Properties predicted by machine learning for materials that may not exist

ML-r²SCAN gives Y5Mg4Hf [P4/mmm, #123] an elastic stiffness C66 of 37.9 GPa. ML-r2SCAN+rVV10 and r2SCAN gives Ag2HgCTe2S2 [C2, #5] an elastic stiffness C66 of 12.0 GPa. ML-r²SCAN gives AgFe2F11 [I4/mcm, #140] an elastic stiffness C66 of 27.9 GPa. ML-r²SCAN predicts that Mg3RhGe2 [Immm, #71] has an elastic stiffness C66 of 36.0 GPa. ML-r²SCAN predicts that CaSn2Se4F2 [C2/m, #12] has an elastic stiffness C66 of 15.1 GPa. ML-r²SCAN gives La7Ni16 [I-42m, #121] an elastic stiffness C66 of 28.6 GPa. ML-r2SCAN+rVV10 gives C8H8InF2KN2O4 [P21/m] an elastic stiffness C66 of 8.1 GPa. ML-r²SCAN predicts that Ti2PdCu [P4/mmm, #123] has an elastic stiffness C66 of 72.8 GPa. ML-r²SCAN gives YMoPdP2 [P4/nmm, #129] an elastic stiffness C66 of 81.6 GPa. ML-r²SCAN gives Ba16Mg20CoIr3 [Cmce, #64] an elastic stiffness C66 of 11.3 GPa. ML-r²SCAN predicts that Zr2InSe [Cmcm, #63] has an elastic stiffness C66 of 34.8 GPa. ML-r²SCAN predicts that Ca2SiNbN4 [P2/m, #10] has an elastic stiffness C66 of 134.7 GPa. ML-r²SCAN gives Ti5Mn2Mo2Au4 [Pmma] an elastic stiffness C66 of 65.8 GPa. ML-r²SCAN gives MnCrO [Pcca, #54] an elastic stiffness C66 of 60.1 GPa. ML-r²SCAN predicts that ScRhIrAu [Pmmm, #47] has an elastic stiffness C66 of 128.0 GPa. ML-r²SCAN gives CrCo6Ga5 [Cmmm, #65] an elastic stiffness C66 of 49.3 GPa. ML-r²SCAN predicts that Pt3CuAl [Cmcm, #63] has an elastic stiffness C66 of 109.1 GPa. ML-r2SCAN+rVV10 predicts that ZrBiN3Se [Cmc21, #36] has an elastic stiffness C66 of 31.5 GPa. ML-r²SCAN gives Ag2CoSiS4 [Pmn21, #31] an elastic stiffness C66 of 18.7 GPa. ML-r²SCAN gives Sr5Mg2Zn4InNi [P21/m, #11] an elastic stiffness C66 of 17.8 GPa. ML-r²SCAN gives Sc3Zn6FeCu2Pd5 [P42/nnm, #134] an elastic stiffness C66 of 44.0 GPa. ML-r²SCAN predicts that TlPbZrTaO6 [Pmn21] has an elastic stiffness C66 of 69.2 GPa. ML-r²SCAN gives Pr2CuGa8 [P4/mmm, #123] an elastic stiffness C66 of 37.8 GPa. ML-r2SCAN+rVV10 predicts that Sc4SbAs3 [Pmmm] has an elastic stiffness C66 of 49.7 GPa.